Surrogate-model predictions

- Cd(0001) deposited on NbB(010) (CrB structure): ML-r²SCAN+rVV10 (remark: this method has passed no lab check, and failed one on pairs that react) ideal work of separation (W_sep) 2.62 J/m²
- Sr(111) deposited on Ta2C(0001) (anti-CdI2 structure): ML-r²SCAN+rVV10 (remark: this method has passed no lab check, and failed one on pairs that react) ideal work of separation (W_sep) 2.04 J/m²
- AlF3(11-20)/GeAsSe(001): ML-r²SCAN+rVV10 separation work 0.22 J/m²
- P21/m MoTe2(001) on Pnnm PtO2(010): ML-r²SCAN+rVV10 (remark: this method failed a lab check: work of separation) separation work 0.53 J/m²
- MoN(11-20)/SnSb2Te4(0001): ML-r²SCAN+rVV10 (remark: this method failed a lab check: work of separation) separation work 1.35 J/m²
- P63/mmc Ta2AlC(0001) on P42/mnm GeO2(101): ML-r²SCAN+rVV10 (remark: this method failed a lab check: work of separation) separation work 5.14 J/m²
- YGe3(010)/RbHoS2(11-20): ML-r²SCAN+rVV10 (remark: this method failed a lab check: work of separation) separation work 1.15 J/m²
- TiN(100)/Ag3Sn(100): ML-r²SCAN+rVV10 separation work 1.12 J/m²
- CdZnTe2(100) [zincblende (110)]/KCl(110): ML-r²SCAN+rVV10 separation work 0.5 J/m²
- KI(100)/AlF3(01-12): ML-r²SCAN+rVV10 separation work 0.4 J/m²
- BaZnO2(10-10)/Ba2NF(0001): ML-r²SCAN+rVV10 separation work 0.93 J/m²
- P63/mmc Ti2GaN(0001) on Fm-3m Na2S(111): ML-r²SCAN+rVV10 (remark: this method failed a lab check: work of separation) separation work 0.65 J/m²
- MoP(10-11)/ScSb(100): ML-r²SCAN+rVV10 separation work 2.46 J/m²
- Pbcn FeAl3Si2(001) on Im-3m Mo(100): ML-r²SCAN+rVV10 separation work 4.73 J/m²
- Cu3TaSe4(110)/CaTiO3(001): ML-r²SCAN+rVV10 separation work 0.82 J/m²
- ScAs(100)/HfRu(110): ML-r²SCAN+rVV10 separation work 2.4 J/m²
- HfH2(101)/Cu3Al(001): ML-r²SCAN+rVV10 separation work 2.46 J/m²
- Fm-3m Ag(110) on I4/mcm CuAl2(101): ML-r²SCAN+rVV10 separation work 2.03 J/m²
- Pd5B2(100)/Hf(10-11): ML-r²SCAN+rVV10 separation work 4.27 J/m²
- Ti3AlN(100)/YP(100): ML-r²SCAN+rVV10 separation work 2.72 J/m²
- ZrB2(10-11)/SrBi2O4(100): ML-r²SCAN+rVV10 (remark: this method failed a lab check: work of separation) separation work 0.94 J/m²
- P4/nmm LaSF(001) on C2/c V2Se9(110): ML-r²SCAN+rVV10 separation work 0.42 J/m²
- ZrGe2(001)/IrO2(100): ML-r²SCAN+rVV10 separation work 3.24 J/m²
- hexagonal CuAlO2(10-10)/hexagonal MoS2(0001): ML-r²SCAN+rVV10 separation work 0.37 J/m²
- P4/nmm CaHCl(001) on F-43m AlP(110): ML-r²SCAN+rVV10 separation work 0.32 J/m²
- TaB(010)/SnO2(110): ML-r²SCAN+rVV10 (remark: this method failed a lab check: work of separation) separation work 3.71 J/m²
- In4Sn3O12(001)/CdAs2(100): ML-r²SCAN+rVV10 separation work 1.09 J/m²
- Mg(10-11)/TbAs(100): ML-r²SCAN+rVV10 separation work 1.2 J/m²
- CuAl(001)/NdMg2(100): ML-r²SCAN+rVV10 separation work 2.75 J/m²
- LiH(100)/ScNiSb(110): ML-r²SCAN+rVV10 separation work 0.72 J/m²
- Mo3B2(100)/YSb(100): ML-r²SCAN+rVV10 separation work 2.76 J/m²
- Ni(001) deposited on WB(110) (α-MoB structure): ML-r²SCAN+rVV10 (remark: this method has passed no lab check, and failed one on pairs that react) ideal work of separation (W_sep) 4.32 J/m²